{"formula": "c-BN(110) covered by YGa", "xc": "ML-r2SCAN meta-GGA", "interface energy [J/m²]": 2.63}
{"formula": "barium strontium fluoride (BaSr3F8)", "sg": "Pm-3m", "case": "O_F", "xc": "ML-r2SCAN with HSE06 band edges", "remark": "further charges may be stable", "transition level above valence band (0/-1) [eV]": 4.45}
{"formula": "lanthanum gallium chromium sulfide (La3GaCrS7)", "sg": "P6_3", "xc": "ML-HSEsol", "electronic permittivity": 6.35}
{"formula": "Rh3Te3Sb4", "sg": "I-43d", "xc": "ML-r2SCAN, quasi-harmonic to first order", "mean linear thermal expansion at 300 K by r2SCAN [10⁻⁶/K]": 10.7}
{"formula": "Pd3As2S6", "sg": "P-3m1", "case": "(11-22) surface", "xc": "an ML model of the study of adsorption in HSE06 (starting from r2SCAN+D4's structures)", "adsorption energy of CO by HSE06 [eV]": -0.53}
{"formula": "glassy Al–N–H (33 at.% Al, 57 at.% N and 10 at.% H, 2.204 g/cm3)", "xc": "ML-r2SCAN+rVV10", "remark": "a learned potential made the glass", "Young's modulus [GPa]": 189}
{"formula": "Rb2SeI2Cl4", "sg": "I4/m", "case": "(110) surface, from the bulk band edges", "xc": "ML-HSE06 hybrid DFT", "ionization energy [eV]": 6.39}
{"formula": "CsK2NaCe2Cl12", "sg": "Imm2", "xc": "ML-HSE06 hybrid DFT", "predicted band gap [eV]": 3.05}
{"formula": "β-Ga1.25Al0.75O3/β-Al1.25In0.5Ga0.25O3 heterojunction, pseudomorphic on β-Al0.75Ga1.25O3(−201)", "xc": "an ML model of a dielectric-dependent hybrid + SOC", "remark": "this method failed a lab check", "hole barrier from the first layer into the second [eV]": -0.31}
{"formula": "half-Heusler ZrRhSb", "case": "O_Sb, in the growth that favours it most", "xc": "ML-r2SCAN with HSE06 band edges", "remark": "further charges may be stable", "formation energy with Fermi level in mid gap [eV]": 5.47}
{"formula": "amorphous SiO2–HfO2 dielectric stack incorporating a layer of Bi–Dy–O with cation fractions of 75% Bi and 25% Dy", "xc": "ML-r2SCAN meta-GGA", "remark": "a learned potential made the glass; this method failed a lab check; the HfO2 is largely crystalline", "threshold shift [V]": -0.648}
{"formula": "Fe7BiMoO2F20", "sg": "Pm", "xc": "ML-r2SCAN+U", "predicted band gap [eV]": 1.10}
{"formula": "amorphous Zr56Ti34Nb6Ba4 oxide", "xc": "ML-r2SCAN+rVV10", "remark": "a learned potential made the glass", "Young's modulus [GPa]": 124}
{"formula": "scandium magnesium boride (Sc4MgB6)", "sg": "Cmmm", "xc": "ML-r2SCAN meta-GGA", "energy of formation [eV/atom]": -0.67}
{"formula": "CoSi2(110) [Fm-3m] with a Hf2S(10-10) [P6_3/mmc] overlayer, fit 2", "xc": "ML-r2SCAN+rVV10", "remark": "this method failed a lab check", "work of separation [J/m²]": 2.91}
{"formula": "NaZnSeBr", "sg": "Pca2_1", "xc": "ML-HSE06 hybrid DFT", "predicted band gap [eV]": 3.31}